The following values are all machine-learning estimates of the named functional's results, rather than calculations or measurements. Some random noise has been added.

What does ML-predicted HSE06 give for the binding energy (positive if they attract) (between neutral defects) of a Co–Sc defect pair ($\mathrm{Co_{Si}}$–$\mathrm{Sc_{i}}$) in zinc-blende SiGe (ordered arrangement of the alloy atoms)? 2.3 eV.
Method: ML-predicted HSE06; property: sequential binding energy (energy with which the preformed neutral cluster holds one further neutral interstitial); structure: the titanium interstitial trapped by a vacancy decorated with four Be on adjacent substitutional sites in diamond-cubic Ge (Fd-3m); value: about 2.23 eV.
For the beryllium–vacancy pair in Si, the binding energy (neutral pair from neutral constituents, positive = bound) expected from ML-predicted HSE06 is about 1.40 eV.
The short answer is that the ML-predicted HSE06 binding energy of the added interstitial for a cluster of two N substituted next to a vacancy in diamond cubic Si (Fd-3m) after capturing an interstitial niobium atom (remark: all defects neutral) is about 2.3 eV.
Next is a defect pair of iron at a substitutional site and tin at a substitutional site (Fe_Ge–Sn_Ge) in Ge, where ML-predicted HSE06 puts the binding energy (positive if they attract) (between neutral defects) at -0.1 eV.
With ML-predicted HSE06, the complex binding energy (isolated defects minus complex) for neutral defects for Hf on Ge's site next to interstitial O in diamond-cubic Ge (Fd-3m) is 2.0 eV.
For the Eb (positive if bound) for neutral pair from neutral constituents of Au on Ge's site next to B on Si's site in zinc-blende SiGe (F-43m, an ordered alloy), ML-predicted HSE06 yields 0.2 eV.
